Machine-learning estimates, not calculations

monoclinic HfO2, Lu on Hf's site next to Sn on Hf's site
functional: ML-predicted HSE06
fixed-charge binding energy for Lu_Hf(0) + Sn_Hf(0) → Lu_Hf–Sn_Hf(0): 0.15 eV

rock-salt MgO, 1NN complex of a single Nb atom replacing Mg with the B-on-Mg substitution
functional: ML-predicted HSE06
remark: shallow levels aren't counted
position of the -1/-2 level above the VBM: 6.39 eV

zinc-blende InP, C_P substitutional defect adjacent to the As_In substitutional defect
functional: ML-HSE06
binding energy (positive if they attract) (Fermi level at mid-gap): 0.88 eV

zinc-blende SiGe, complex of In substituting for Si and a Nb_Ge substitution, an ordered alloy
functional: ML-predicted HSE06
binding energy, neutral complex from neutral partners: 1.47 eV

GaSb-I, Ti occupying one Ga site with substitutional Mo on the Ga site as its nearest neighbour
functional: ML-HSE06
remark: shallow levels aren't counted
+2/+1 level, VBM-referenced: 0.15 eV

bulk hexagonal BN, O in place of one N atom beside a F_N substitution
functional: estimated HSE06
charge-neutral pair binding energy: 1.39 eV

silicon, Zn_Si bound to a nearest-neighbour Si vacancy carrying total charge 0
functional: surrogate r2SCAN
migration energy: 1.33 eV

α-Al2O3, Ta at a site normally held by Al paired with substitutional Hf on the Al site at nearest-neighbour distance
functional: ML-predicted HSE06
binding energy for all-neutral constituents: 1.67 eV